Surrogate-model predictions for materials that may not exist.

Within ML-r2SCAN, monoclinic Ga₁₈S₁₉ (C2) is found to have a shear modulus of elasticity of 19 GPa.